Fe1.4Ti1.6O4; ML-estimated static relative permittivity; 19.7
Ni0.6Sr0.4MnO3; ML-estimated static relative permittivity; 8.3